Surrogate-model predictions

We ran ML-predicted r2SCAN+rVV10 on the oP<sub>10</sub>-CrB<sub>4</sub>(001)/cubic Fe<sub>4</sub>N(110) interface and found that its work of separation is 4.5 J/m^2.